Neural-network predictions

ML-r2SCAN meta-GGA run on Ba2Pt4InSb3 (space group P-4m2, tetragonal) finished: Im ε_inter at ħω = 3 eV = 7.64
ML-r2SCAN meta-GGA run on Ca6Ga7O16 (space group I-43d, cubic) finished: Debye sound velocity vD = 3.81 km/s